Rough figures, taken from calculations and perturbed at random

crystal & symmetry & case & theory & remark & result \\
\hline
α-Al$_2$O$_3$ & - & carbon-hafnium pair ($\mathrm{C_{Al}}$–$\mathrm{Hf_{Al}}$) & approximate HSE06 & C_Al–Hf_Al(-3) has rearranged away from the named sites; the host may rearrange around C_Al–Hf_Al(-3); C_Al–Hf_Al(-4) can rearrange into a lower defect; C_Al–Hf_Al(-4) has rearranged away from the named sites; the host may rearrange around C_Al–Hf_Al(-4); C_Al–Hf_Al(-4) may not be converged & (3−/4−) thermodynamic transition level above the valence band edge 6.7 eV \\
molybdenite (MoS$_2$) & P6$_3$/mmc, #194 & phosphorus-tantalum pair ($\mathrm{P_{S}}$–$\mathrm{Ta_{Mo}}$) & approximate HSE06 & - & (0/−) thermodynamic transition level above the valence band edge -0.15 eV \\
rock-salt MgO & - & titanium-hydrogen pair ($\mathrm{Ti_{Mg}}$–$\mathrm{H_{i}}$) & approximate HSE06 & - & (2+/+) thermodynamic transition level below the conduction band edge 2.37 eV \\
beta-N$_4$Si$_3$ & P6$_3$/m, #176 & germanium-vacancy pair ($\mathrm{Ge_{Si}}$–$\mathrm{V_{N}}$) & approximate HSE06 & - & binding energy E$_b$ (energy released on pairing) for $\mathrm{Ge_{Si}}$[0] + $\mathrm{V_{N}}$[0] -> ($\mathrm{Ge_{Si}}$–$\mathrm{V_{N}}$)[0] 1.44 eV \\
cubic diamond (C) & - & boron-vacancy complex ($\mathrm{B_{C}}$–$\mathrm{V_{C}}$) & approximate HSE06 & B_C–v_C(-3) may not be converged & binding energy E$_b$ (energy released on pairing) for $\mathrm{B_{C}}$[−] + $\mathrm{V_{C}}$[2−] -> ($\mathrm{B_{C}}$–$\mathrm{V_{C}}$)[3−] -1.07 eV \\
wurtzite AlN & P6$_3$mc, #186 & beryllium-magnesium pair ($\mathrm{Be_{Al}}$–$\mathrm{Mg_{Al}}$) & approximate HSE06 & - & binding energy E$_b$ (energy released on pairing) for $\mathrm{Be_{Al}}$[0] + $\mathrm{Mg_{Al}}$[0] + h⁺ -> ($\mathrm{Be_{Al}}$–$\mathrm{Mg_{Al}}$)[+] 0.38 eV \\
O$_2$Ti & P4$_2$/mnm, #136 & germanium interstitial migration, rutile, +4 charge state & approximate r2SCAN & The test that the top is a first-order saddle didn't settle & E$_{mig}$ along [0 0 1] 0.53 eV \\
F$_3$Y & Pnma, #62 & gold interstitial migration, orthorhombic, -1 charge state & approximate r2SCAN & - & E$_m$ (3D) 1.07 eV \\
alpha-quartz GeO2 & P3121 & Hf on Ge's site next to a vacancy of Ge & approximate HSE06 & Hf_Ge–v_Ge(-2) can rearrange into a lower defect & (−/2−) thermodynamic transition level above the valence band edge 4.1 eV \\
Si-I & - & gold-hydrogen pair ($\mathrm{Au_{Si}}$–$\mathrm{H_{i}}$) & approximate HSE06 & - & binding energy E$_b$ (energy released on pairing) for $\mathrm{Au_{Si}}$[−] + $\mathrm{H_{i}}$[−] -> ($\mathrm{Au_{Si}}$–$\mathrm{H_{i}}$)[2−] 1.39 eV \\
baddeleyite (O$_2$Zr) & - & chlorine-lanthanum pair ($\mathrm{Cl_{O}}$–$\mathrm{La_{Zr}}$) & approximate HSE06 & the host may rearrange around Cl_O(+3); the host may rearrange around La_Zr(+2) & binding energy E$_b$ (energy released on pairing) for Fermi level at the host's own trapped hole's level 0.92 eV \\
FOY & R$\bar{3}$m, #166 & diffusion of yttrium-site scandium via yttrium vacancies, rhombohedral, -3 charge state & approximate HSE06 & - & migration energy barrier E$_m$ parallel to the (0 0 1) plane 2.8 eV \\
hafnon (HfO$_4$Si) & - & titanium-vacancy pair ($\mathrm{Ti_{Hf}}$–$\mathrm{V_{Si}}$) & approximate HSE06 & the host may rearrange around Ti_Hf–v_Si(+1); a lower state of Ti_Hf–v_Si(+1) may be missing; Ti_Hf–v_Si can rearrange into a lower defect; v_Si(0) can rearrange into a lower defect; v_Si can rearrange into a lower defect & binding energy E$_b$ (energy released on pairing) for $\mathrm{Ti_{Hf}}$[+] + $\mathrm{V_{Si}}$[0] -> ($\mathrm{Ti_{Hf}}$–$\mathrm{V_{Si}}$)[+] 2.95 eV \\
HfO$_2$ & Pca2$_1$, #29 & silicon-silicon pair ($\mathrm{Si_{Hf}}$–$\mathrm{Si_{Hf}}$) & approximate HSE06 & - & binding energy E$_b$ (energy released on pairing) for neutral defects 1.34 eV \\
HfO$_4$Zr & Pc, #7 & magnesium-scandium pair ($\mathrm{Mg_{Hf}}$–$\mathrm{Sc_{Hf}}$), long-range-ordered alloy & approximate HSE06 & the host may rearrange around Mg_Hf–Sc_Hf(+2); the host may rearrange around Mg_Hf–Sc_Hf(+1) & (2+/+) thermodynamic transition level above the valence band edge 0.87 eV \\
SeZn & F$\bar{4}$3m, #216 & copper interstitial migration, zinc-blende, +1 charge state & approximate r2SCAN & - & E$_m$ (3D) 0.07 eV \\